{"formula": "Ba2As2S5", "sg": "Pca21", "case": "S(i) center, at the chemical potential limit most favorable to the defect", "xc": "ML-r2SCAN+rVV10 with HSE06 band edges", "remark": "further charges may be stable", "formation energy with Fermi level in mid gap [eV]": 0.71}
{"formula": "Cs5Ta2S4Cl9", "sg": "Immm", "case": "Va(S) center, at the chemical potential limit most favorable to the defect", "xc": "ML-r2SCAN+rVV10 with HSE06 band edges", "remark": "further charges may be stable", "formation energy with Fermi level in mid gap [eV]": 0.25}
{"formula": "KTmO2", "sg": "R-3m, no. 166", "case": "K-on-Tm antisite, at the allowed chemical potentials that minimize its formation energy", "xc": "ML-r2SCAN with HSE06 band edges", "remark": "further charges may be stable", "formation energy with Fermi level in mid gap [eV]": -0.35}
{"formula": "Zn2PtO4", "sg": "P4322", "case": "O(Zn) center", "xc": "an ML model of the study of a defect (r2SCAN, against HSE06's band edges)", "remark": "further charges may be stable", "defect's formation energy in mid-gap, under the growth that favours it [eV]": 3.66}
{"formula": "Rb2AgNbS4", "sg": "Fddd", "case": "Fe(Nb) center", "xc": "an ML model of the study of a defect (r2SCAN+rVV10, against HSE06's band edges, with one trapped carrier's self-interaction removed)", "remark": "further charges may be stable", "defect's formation energy in mid-gap, under the growth that favours it [eV]": 1.07}
{"formula": "Ag2SnSe3", "sg": "Cmc21", "case": "Ag(i) center, at the chemical potential limit most favorable to the defect", "xc": "ML-r2SCAN with HSE06 band edges", "remark": "further charges may be stable", "formation energy with Fermi level in mid gap [eV]": 0.26}
{"formula": "Hg2Ga2S5", "sg": "P-3m1", "case": "Hg vacancy, in the growth that favours it most", "xc": "ML-r2SCAN+rVV10 with HSE06 band edges", "remark": "further charges may be stable", "formation energy with Fermi level in mid gap [eV]": 0.92}
{"formula": "YGaO3", "sg": "Pnma", "case": "Ga(i) center, at the chemical potential limit most favorable to the defect", "xc": "ML-r2SCAN with HSE06 band edges", "remark": "further charges may be stable", "formation energy with Fermi level in mid gap [eV]": 3.94}
{"formula": "InFeO3", "sg": "R-3", "case": "interstitial In, in the growth that favours it most", "xc": "ML-r2SCAN with HSE06 band edges", "remark": "further charges may be stable", "formation energy with Fermi level in mid gap [eV]": 1.66}
{"formula": "BaBiBS4", "sg": "C2/m", "case": "Cr on Bi's site, in the growth that favours it most", "xc": "ML-r2SCAN with HSE06 band edges", "remark": "further charges may be stable", "formation energy with Fermi level in mid gap [eV]": 1.09}
{"formula": "ferroelectric orthorhombic zirconium dioxide", "case": "Al(Zr) center", "xc": "an ML model of the study of a defect (r2SCAN, against HSE06's band edges)", "remark": "further charges may be stable", "defect's formation energy in mid-gap, under the growth that favours it [eV]": 1.09}
{"formula": "MgSn(BO3)2", "sg": "R-3", "case": "Be(B) center, at the chemical potential limit most favorable to the defect", "xc": "ML-r2SCAN with HSE06 band edges", "remark": "further charges may be stable", "formation energy with Fermi level in mid gap [eV]": 1.15}
{"formula": "K3NbSe4", "sg": "Pnma", "case": "Ba(K) center, at the chemical potential limit most favorable to the defect", "xc": "ML-r2SCAN+rVV10 with HSE06 band edges", "remark": "further charges may be stable", "formation energy with Fermi level in mid gap [eV]": 0.15}
{"formula": "Be9Al22Si9As40", "sg": "P2", "case": "Ga(Si) center", "xc": "an ML model of the study of a defect (r2SCAN, against HSE06's band edges)", "remark": "further charges may be stable", "defect's formation energy in mid-gap, under the growth that favours it [eV]": -0.43}
{"formula": "CsCu2VS4", "sg": "Ama2", "case": "S(i) center, at the chemical potential limit most favorable to the defect", "xc": "ML-r2SCAN with HSE06 band edges", "remark": "further charges may be stable", "formation energy with Fermi level in mid gap [eV]": 0.84}
{"formula": "Zn2OS", "sg": "I-42d", "case": "H(i) center, at the chemical potential limit most favorable to the defect", "xc": "ML-r2SCAN with HSE06 band edges", "remark": "further charges may be stable", "formation energy with Fermi level in mid gap [eV]": 0.71}
{"formula": "tantalum oxyphosphate", "sg": "P212121", "case": "Ni(i) center", "xc": "an ML model of the study of a defect (r2SCAN, against HSE06's band edges)", "remark": "further charges may be stable", "defect's formation energy in mid-gap, under the growth that favours it [eV]": -0.33}
{"formula": "magnesium sulfide", "sg": "P3221", "case": "Si(S) center", "xc": "an ML model of the study of a defect (r2SCAN+rVV10, against HSE06's band edges)", "remark": "further charges may be stable", "defect's formation energy in mid-gap, under the growth that favours it [eV]": 3.11}
{"formula": "barium germanate", "sg": "R-3", "case": "Cu(i) center", "xc": "an ML model of the study of a defect (r2SCAN, against HSE06's band edges)", "remark": "further charges may be stable", "defect's formation energy in mid-gap, under the growth that favours it [eV]": 1.90}
{"formula": "Ba2Ca(BO3)2", "sg": "C2/m", "case": "Li(Ca) center, at the chemical potential limit most favorable to the defect", "xc": "ML-r2SCAN with HSE06 band edges", "remark": "further charges may be stable", "formation energy with Fermi level in mid gap [eV]": -0.28}
{"formula": "tantalum oxynitride", "sg": "P21/c", "case": "H(i) center", "xc": "an ML model of the study of a defect (r2SCAN, against HSE06's band edges)", "remark": "further charges may be stable", "defect's formation energy in mid-gap, under the growth that favours it [eV]": 0.73}
{"formula": "Ca11Al14O32", "sg": "C2", "case": "Mg(Al) center, at the chemical potential limit most favorable to the defect", "xc": "ML-r2SCAN with HSE06 band edges", "remark": "further charges may be stable", "formation energy with Fermi level in mid gap [eV]": 1.26}
{"formula": "Zn2SnSiP4", "sg": "I-4", "case": "Al(Zn) center, at the chemical potential limit most favorable to the defect", "xc": "ML-r2SCAN with HSE06 band edges", "remark": "further charges may be stable", "formation energy with Fermi level in mid gap [eV]": 0.17}
{"formula": "Bi4O4TeSe", "sg": "P4/mmm", "case": "As on Se's site", "xc": "an ML model of the study of a defect (r2SCAN, against HSE06's band edges, with one trapped carrier's self-interaction removed)", "remark": "further charges may be stable", "defect's formation energy in mid-gap, under the growth that favours it [eV]": 1.09}
{"formula": "SrY2Al2O7", "sg": "I4/mmm", "case": "Al(Y) center, at the chemical potential limit most favorable to the defect", "xc": "ML-r2SCAN with HSE06 band edges", "remark": "further charges may be stable", "formation energy with Fermi level in mid gap [eV]": 2.11}
{"formula": "Mg2GeS4", "sg": "Pnma", "case": "Sb on Ge's site", "xc": "an ML model of the study of a defect (r2SCAN, against HSE06's band edges, with one trapped carrier's self-interaction removed)", "remark": "further charges may be stable", "defect's formation energy in mid-gap, under the growth that favours it [eV]": 0.97}
{"formula": "GaTe", "sg": "C2/m", "case": "interstitial Zn", "xc": "an ML model of the study of a defect (r2SCAN+rVV10, against HSE06's band edges)", "remark": "further charges may be stable", "defect's formation energy in mid-gap, under the growth that favours it [eV]": 1.94}
{"formula": "Ca4GeN4", "sg": "P21/c", "case": "H(i) center", "xc": "an ML model of the study of a defect (r2SCAN, against HSE06's band edges)", "remark": "further charges may be stable", "defect's formation energy in mid-gap, under the growth that favours it [eV]": 0.18}
{"formula": "Sr3CdGe3As5P", "sg": "C2", "case": "C(P) center, at the chemical potential limit most favorable to the defect", "xc": "ML-r2SCAN with HSE06 band edges", "remark": "further charges may be stable", "formation energy with Fermi level in mid gap [eV]": 2.64}
{"formula": "Ga2Al4O9", "sg": "P-3c1", "case": "N(i) center", "xc": "an ML model of the study of a defect (r2SCAN, against HSE06's band edges)", "remark": "further charges may be stable", "defect's formation energy in mid-gap, under the growth that favours it [eV]": 7.35}
{"formula": "monoclinic lithium boron nitride", "case": "Mg(Li) center, at the chemical potential limit most favorable to the defect", "xc": "ML-r2SCAN with HSE06 band edges", "remark": "further charges may be stable", "formation energy with Fermi level in mid gap [eV]": 0.23}
{"formula": "barium dysprosium niobate", "sg": "P21/c", "case": "Ti(Nb) center, at the chemical potential limit most favorable to the defect", "xc": "ML-r2SCAN with HSE06 band edges", "remark": "further charges may be stable", "formation energy with Fermi level in mid gap [eV]": -0.37}